Estimates, from a fitted model

Columns: ML-estimated workfunction [eV]; ML-estimated volume per atom [Å³]
La1.91Sr1.09Mn2O7 3.74 12.90
Rb2PtC4N4Cl2 4.69 21.2
MnI 4.12 29.2
Fe2.88Co0.12C 4.26 9.74
La0.58Pb0.42MnO3 4.77 11.94
Pr0.2Nd0.8B5.87 2.90 10.14
Si0.96Sn0.04 4.90 20.7
CH6OSnB3 [Pc] 5.00 11.30
KCSe2 4.15 27.0
Sr0.78La0.22B6 2.62 10.50
HfLi4Ge2 3.18 17.01
Sr0.24La0.76B6 2.53 10.31
Al0.09Sn0.91 4.27 26.6
Hg0.95Se0.05 4.37 25.0
Zn1.13Sn0.87P2 5.00 22.2
Rb2Bi3SbTe7 4.40 36.7
RuTi2 4.36 15.26
CsRu2As2 1.89 23.8
Mg1.83Zn0.17Ge 4.14 21.4
Bi0.81Sb0.19 4.35 34.6
ZrS1.9Te0.1 5.28 23.2
ZrS1.54Se0.46 5.30 23.2
Si2W3O10 4.37 10.99
Ba2.8Mn2Pt0.2O7 4.05 14.27